Properties predicted by machine learning for possibly hypothetical materials

Sn3ZrTe8 (R-3m, no. 166) / ML-r²SCAN+rVV10 / hydrostatic bulk modulus: 22 GPa
AgZnInTe3 (C2221, no. 20) / ML-r2SCAN / hydrostatic bulk modulus: 45 GPa
Ti3CSb (Cmcm, no. 63) / ML-r2SCAN / hydrostatic bulk modulus: 146 GPa
ordered Hf0.5Zr0.5As0.5P0.5 (P-6m2, no. 187) / ML-r2SCAN / hydrostatic bulk modulus: 137 GPa